ML estimates (not first-principles results).

When the Hf₄CuSi₄/InP(001) interface is calculated with ML-r2SCAN with HSE06 band edges (remark: this method failed a lab check), the barrier height ΦBn is 0.36 eV.